Estimates for ideal, clean interfaces

{"formula": "NbSe2 (0001) [P63/mmc]/InSiTe3 (0001) [P-31m]", "xc": "ML-estimated r2SCAN+rVV10", "remark": "this method failed a lab check: work of separation", "work of separation [J/m²]": 0.33}
{"formula": "Im-3m Nb(110) on Fm-3m Co2MnGa(110)", "xc": "ML-estimated r2SCAN+rVV10", "work of separation [J/m²]": 4.57}
{"formula": "Nb5B6 (010) [Cmmm]/Pt2Ge3 (001) [Pnma]", "xc": "ML-estimated r2SCAN+rVV10", "work of separation [J/m²]": 3.63}
{"formula": "AlInAs2 (100) [P-4m2] [zincblende (110)]/BaZrO3 (110) [Pm-3m]", "xc": "ML-estimated r2SCAN+rVV10", "work of separation [J/m²]": 1.71}
{"formula": "Mg2PN3 (100) [Cmc21]/SrO (100) [Fm-3m]", "xc": "ML-estimated r2SCAN+rVV10", "work of separation [J/m²]": 1.48}
{"formula": "Pnnm InS(100) on Fm-3m AgBr(100)", "xc": "ML-estimated r2SCAN+rVV10", "work of separation [J/m²]": 0.44}
{"formula": "P63mc CuI(10-10) on P63/mmc SrIn2P2(0001)", "xc": "ML-estimated r2SCAN+rVV10", "work of separation [J/m²]": 0.81}
{"formula": "CaI2 (0001) [P-3m1]/SrAgP (0001) [P63/mmc]", "xc": "ML-estimated r2SCAN+rVV10", "work of separation [J/m²]": 0.39}
{"formula": "Ir (111) [Fm-3m]/Ru (10-11) [P63/mmc]", "xc": "ML-estimated r2SCAN+rVV10", "work of separation [J/m²]": 6.1}
{"formula": "Co (0001) [P63/mmc]/VP (10-10) [P63/mmc]", "xc": "ML-estimated r2SCAN+rVV10", "work of separation [J/m²]": 3.32}
{"formula": "Nb3Te (110) [Pm-3n]/In2O3 (110) [Ia-3]", "xc": "ML-estimated r2SCAN+rVV10", "remark": "this method failed a lab check: work of separation", "work of separation [J/m²]": 3.59}
{"formula": "Cu3Al (100) [Pmmn]/Pt2Si (112) [I4/mmm]", "xc": "ML-estimated r2SCAN+rVV10", "work of separation [J/m²]": 3.06}
{"formula": "Y2BiO2 (001) [I4/mmm]/TiRe (111) [Pm-3m]", "xc": "ML-estimated r2SCAN+rVV10", "work of separation [J/m²]": 2.88}
{"formula": "Sn (110) [I41/amd]/ScGe (111) [Cmcm]", "xc": "ML-estimated r2SCAN+rVV10", "work of separation [J/m²]": 1.28}
{"formula": "MgSb2O6 (001) [P42/mnm]/TiO2 (100) [P42/mnm]", "xc": "ML-estimated r2SCAN+rVV10", "work of separation [J/m²]": 0.97}
{"formula": "RuAl (110) [Pm-3m]/Ba3SiO5 (112) [I4/mcm]", "xc": "ML-estimated r2SCAN+rVV10", "remark": "this method failed a lab check: work of separation", "work of separation [J/m²]": 0.51}
{"formula": "Ru (0001) [P63/mmc]/Ba2Bi2O5 (011) [P21/c]", "xc": "ML-estimated r2SCAN+rVV10", "remark": "this method failed a lab check: work of separation", "work of separation [J/m²]": 1.3}
{"formula": "Ir (001) on a LiCl (001) substrate", "xc": "ML-estimated r2SCAN+rVV10", "remark": "this method failed a lab check: a work of adhesion's change between two substrates", "work of separation [J/m²]": 0.49}
{"formula": "Pd (001) on a NbSi2 (11−21) substrate", "xc": "ML-estimated r2SCAN+rVV10", "remark": "this method has passed no lab check, and failed one on pairs that react", "work of separation [J/m²]": 4.35}
{"formula": "I-42d ZnSnP2(100) on I41/amd BaCu2O2(001)", "xc": "ML-estimated r2SCAN+rVV10", "work of separation [J/m²]": 0.8}
{"formula": "Er (0001) [P63/mmc]/LaPd3 (100) [Pm-3m]", "xc": "ML-estimated r2SCAN+rVV10", "work of separation [J/m²]": 3.98}
{"formula": "Ti2O (01-11) [P-3m1]/CdF2 (110) [Fm-3m]", "xc": "ML-estimated r2SCAN+rVV10", "remark": "this method failed a lab check: work of separation", "work of separation [J/m²]": 2.3}
{"formula": "NiMnSb (111) [F-43m]/ThCl4 (100) [I41/amd]", "xc": "ML-estimated r2SCAN+rVV10", "remark": "this method failed a lab check: work of separation", "work of separation [J/m²]": 0.53}
{"formula": "HfGe2 (010) [Cmcm]/Co2Si (001) [Pnma]", "xc": "ML-estimated r2SCAN+rVV10", "work of separation [J/m²]": 3.94}